| formula | space group | case | method | swap energy ΔE_swap for two nearby atoms [eV] |
|---|---|---|---|---|
| SrPtBi3 | No. 31 | Sr_Pt–Pt_Sr double antisite, charge: 0 | ML-r2SCAN meta-GGA | 2.43 |
| ZnGeSb2 | No. 122 | Ge_Zn–Zn_Ge double antisite, charge: 0 | ML-r2SCAN+rVV10 | 0.71 |
| Ti5MoSb2 | No. 139 | Mo_Ti–Ti_Mo double antisite, charge: 0 | ML-r2SCAN meta-GGA | -0.05 |
| YUF6 | No. 225 | U_Y–Y_U double antisite, charge: 0 | ML-r2SCAN+U | 1.24 |
| RbSbTeSe | No. 160 | Te_Sb–Sb_Te double antisite, charge: 0 | ML-r2SCAN+rVV10 | 1.62 |
| Sc6In2O | P4/mmm | Sc and O on each other's sites, charge: 0 | ML-r2SCAN meta-GGA | 5.29 |
| Pb5Se7 | No. 12 | Se_Pb–Pb_Se double antisite, charge: 0 | ML-r2SCAN+rVV10 | 1.85 |
| Pt12AgZn3 | No. 123 | Pt_Ag–Ag_Pt double antisite, charge: 0 | ML-r2SCAN meta-GGA | -0.11 |
| RbPd2Te3 | No. 166 | Pd_Rb–Rb_Pd double antisite, charge: 0 | ML-r2SCAN+rVV10 | 2.76 |
| Ca3Al13In3Rh3O38 | No. 160 | Ca_In–In_Ca double antisite, charge: 0 | ML-r2SCAN meta-GGA | 0.73 |
| CaPdF4 | No. 140 | Pd_Ca–Ca_Pd double antisite, charge: 0 | ML-r2SCAN meta-GGA | 2.06 |
| MgIn3Sn2 | No. 65 | Sn_Mg–Mg_Sn double antisite, charge: 0 | ML-r2SCAN meta-GGA | 0.13 |
| Pb2MoWO6 | P4mm | W and Mo on each other's sites, charge: 0 | ML-r2SCAN meta-GGA | 0.10 |
| YSi | I41/amd | Si and Y on each other's sites, charge: 0 | ML-r2SCAN meta-GGA | 5.58 |
| Y3ZnGa2 | No. 63 | Y_Zn–Zn_Y double antisite, charge: 0 | ML-r2SCAN meta-GGA | 2.10 |
| CuTlCr4Se8 | No. 216 | Cu_Tl–Tl_Cu double antisite, charge: 0 | ML-r2SCAN meta-GGA | 0.38 |